Task: estimate the ML model of a dielectric-dependent hybrid + spin-orbit coupling result for the interface of β-Al$_{1.5}$In$_{0.25}$Ga$_{0.25}$O$_{3}$ with β-Al$_{0.5}$In$_{0.5}$GaO$_{3}$, pseudomorphic on β-Al$_{0.75}$Ga$_{1.25}$O$_{3}$(001) (remark: this method failed a lab check).
Answer: CBO (β-Al$_{0.5}$In$_{0.5}$GaO$_{3}$ − β-Al$_{1.5}$In$_{0.25}$Ga$_{0.25}$O$_{3}$) -0.97 eV